- Mg6HfS8 (space group Fm-3m), at T = 300 K: ML-r2SCAN meta-GGA lattice thermal conductivity without isotope scattering 3.6 W m⁻¹ K⁻¹
- ErCoC (space group F-43m): ML-r2SCAN meta-GGA heat of formation -0.18 eV atom⁻¹
- Cs14Li3Ca7BiBr34 (space group R3m): ML-r2SCAN meta-GGA predicted band gap 4.10 eV
- film of zinc-blende aluminum antimonide (110) on germanium ditelluride (010) (Ibam): ML-r2SCAN+rVV10 (remark: this method failed a lab check) interfacial work of separation 0.42 J/m2